This document contains no calculations or measurements, only machine-learned estimates of what each named method would give. Some random noise has been added.

According to surrogate HSE06, the defect-pair binding energy for the vanadium interstitial and the Ru interstitial in adjacent positions in the SiGe lattice (remark: all defects neutral) equals about 0.7 eV.
What does surrogate HSE06 give for the binding energy (neutral pair relative to its separate neutral parts, positive if bound) of a defect pair in AlN with an interstitial Au atom next to an interstitial Cl atom? about 1.2 eV.
We consider ZnSe with substitutional O on the Se site sitting right next to interstitial Ru, for which the surrogate HSE06 pair binding strength (energy by which the neutral pair lies below its separate neutral constituents) is about 1.34 eV.
For the Br-on-Ge substitution and the H interstitial side by side in germanium, the pairing energy (isolated neutral defects minus neutral pair, positive if bound) expected from surrogate HSE06 is 2.11 eV.
Turning to a film of CoAl(110) on Hf-ended aluminium diboride-type HfB2(0001) with 3.5e14 atoms/cm² of F at the interface (remark: not checked against measurements), the surrogate r2SCAN relaxed work of separation (impurity left on the energetically preferred surface) amounts to 1.9 J/m2.
Based on surrogate r2SCAN+rVV10, the relaxed work of separation (cost per unit area of detaching the film, with the impurity on the more favourable face) for the interface between Cu(111) and Sc-ended aluminium diboride-type ScB2(0001) containing F at an areal density of 2.6 nm^-2 (remark: this method has passed no lab check, and failed one on pairs that react) is estimated at 2.31 J/m².
